A fitted model's guesses for possibly hypothetical materials (not first-principles results).

ML-r²SCAN with hybrid band edges predicts that an a-P0.7In0.3O2.2/GaN stack (remark: a learned potential made the glass; this method failed a lab check) has an electron tunneling barrier of 2.33 eV.
ML-r²SCAN with hybrid band edges gives an a-Ho0.5Sc0.5O0.91N0.39/GaN stack (remark: a learned potential made the glass; this method failed a lab check; 4f levels left out) an electron tunneling barrier of 1.03 eV.
ML-r²SCAN with hybrid band edges gives an a-Sn0.8Sr0.2O1.8/4H-SiC stack (remark: a learned potential made the glass; this method failed a lab check) an electron tunneling barrier of -1.75 eV.
ML-r²SCAN with hybrid band edges predicts that an a-Hf0.7Ga0.3O1.85/SiGe stack (remark: a learned potential made the glass; this method failed a lab check) has an electron tunneling barrier of 1.65 eV.
ML-r²SCAN with hybrid band edges predicts that an a-Lu0.8Si0.2O0.97N0.42/4H-SiC stack (remark: a learned potential made the glass; this method failed a lab check) has an electron tunneling barrier of 0.32 eV.
ML-r²SCAN with hybrid band edges gives amorphous Nb0.8Ge0.2O2.4 on Ge (remark: a learned potential made the glass; this method failed a lab check) an electron tunneling barrier of 1.14 eV.
ML-r²SCAN with hybrid band edges gives an a-Al0.9P0.1O1.6/3C-SiC stack (remark: a learned potential made the glass; this method failed a lab check) an electron tunneling barrier of 2.63 eV.
ML-r²SCAN with hybrid band edges predicts that amorphous Hf0.6Y0.4O1.1N0.47 on GaN (remark: a learned potential made the glass; this method failed a lab check) has an electron tunneling barrier of 1.16 eV.